tetragonal Ga2Mg3Sn (P4/mmm, no. 123) | ML-r2SCAN meta-GGA | predicted band gap 0.00 eV
rhombohedral InS3Sc(11-20) slab (R3m, no. 160), from the bulk band edges | ML-r2SCAN meta-GGA | ionization energy 6.15 eV
rhombohedral titanium(IV) nitride (R-3m, no. 166), neutral vacant nitrogen site, N-rich conditions | ML-r2SCAN meta-GGA | defect formation energy 0.67 eV
orthorhombic Al20O48SbY11 (F222, no. 22) | ML-r2SCAN meta-GGA | energy of formation -3.47 eV/atom
triclinic B3H29C30NF11 (P1, no. 1) | ML-r2SCAN meta-GGA | shear modulus 4.83 GPa
monoclinic AuO6PdSb (C2/c, no. 15) | ML-r2SCAN meta-GGA | shear modulus 52 GPa
AgAlSiTe4 (I-4) | ML-HSE06 hybrid DFT | electronic permittivity 8.01
NaCl6MgV8B18F2 (P3m1) | ML-r2SCAN meta-GGA | predicted band gap 0.00 eV